Estimates, from a fitted model

ML-estimated compression modulus [GPa]:
Ho2MnO4: 150
LaGe<sub>2</sub> (lanthanum digermanide): 71
tetragonal ZrSnS [P4/nmm]: 110
Au2Si2Ti: 150
Al0.96Sn0.04Rh2: 220
CrSbTeSe<sub>2</sub>: 41
Pr<sub>2</sub>NiP<sub>3</sub>: 90
Gd<sub>2</sub>Ta<sub>2</sub>N<sub>5</sub>: 210
YbNd<sub>2</sub>AlO<sub>4</sub>F<sub>4</sub>: 130
cubic Rh<sub>2</sub>AuPb [Fm-3m]: 170
Ca<sub>0.95</sub>Sr<sub>0.05</sub>CO<sub>3</sub>: 70
rhombohedral Rb<sub>1.74</sub>Li<sub>0.26</sub>MgC<sub>2</sub>O<sub>6</sub> [R-3m]: 50
CaCoO<sub>2</sub>: 110
NbSb: 130
Mg<sub>0.81</sub>Cr<sub>2</sub>Cd<sub>0.19</sub>O<sub>4</sub>: 200
GeMnO<sub>2</sub>: 72
RbC<sub>3</sub>O<sub>4</sub>N<sub>5</sub>: 16
CsCa<sub>2</sub>Mn<sub>2</sub>H<sub>19</sub>: 25
YGaSe<sub>3</sub>: 44
As<sub>3</sub>O<sub>5</sub>: 18
cubic Al<sub>0.98</sub>In<sub>0.02</sub>As [F-43m]: 74
LuMnFeO<sub>4</sub>: 140
Zr<sub>3</sub>Al<sub>4</sub>Hg<sub>2</sub>Ge<sub>3</sub>Te<sub>20</sub>: 26
OTi4W2: 220